Estimates, from a fitted model

For each compound: ML-estimated bandgap [electron volts]; ML-estimated highest phonon frequency [cm⁻¹]; ML-estimated volume modulus [GPa]
In0.13Al0.87Sb, 1.59, 331, 55
K0.1Na0.9InSe2, 2.68, 206, 37.1
SiTeIr, 0.96, 457, 147
ErBrO, 5.59, 522, 44.9
Mg₀.₉₉Ca₀.₀₁PdF₆ [R-3], 3.14, 612, 30.2
SnNb₂Rb₂S₁₁, 1.86, 493, 20.4
K₆SI₄ [P4/mnc], 3.52, 197, 13.7
Cu₂TeO₃Cl₂, 2.26, 723, 36.0
Cu₂CdGeS₀.₉Te₃.₁, 1.02, 321, 55
Eu₀.₉Sm₀.₁SnF₇, 4.73, 649, 38.9
B₅GePb₄N₁₂, 2.35, 1761, 71
Bi₁.₉₉Tb₀.₀₁Se₃, 0.32, 174, 40.5
V₂Rb₃AsS₁₁ [Cc], 1.66, 541, 16.9
Ni₀.₉₉Mn₀.₀₁O, 3.76, 421, 190
SrTe₀.₁Se₀.₉O₄, 4.35, 913, 60
GeTe0.75S0.25, 0.66, 219, 36.6
Ca₄LaO₁₀Sc₃, 5.48, 698, 127
Sr₂InNb₀.₂₅Ta₀.₇₅O₆, 3.86, 816, 153
Al₀.₉₉V₀.₀₁P, 2.39, 447, 88
K₄Nb₁.₆Ta₀.₄S₁₁, 2.19, 502, 19.5
C12H14O16Sr3, 4.70, 3079, 26.9
Li3BaMnN3, 1.05, 825, 68
NaMn₀.₄₉Nb₂P₀.₅₁S₁₀, 1.41, 614, 27.5
Si0.97Ge0.03C, 2.82, 883, 218
Mg₈N₃F₇, 5.64, 569, 111
TaEr₁₄K₃Cs₂S₂₆, 2.21, 372, 51
Sb₀.₀₆TePb₀.₉₄, 0.28, 39.9, 40.8
Sn₂Ge₃Se₁₀, 2.03, 308, 20.6
Br₃GeK, 2.93, 227, 11.8
Ag₃GePS₅, 2.41, 537, 52
PbTe0.45Se0.35S0.194Nb0.006, 0.33, 71.0, 45.9
MgH₁.₄₁F₀.₅₉, 5.51, 1278, 57